Surrogate-model predictions

With estimated HSE06, we obtain for a complex of a Mo_Al substitution and an extra, interstitial Na atom in zinc-blende AlAs (remark: shallow levels aren't counted) a (+2/+1) level measured from the valence band maximum of 0.79 eV.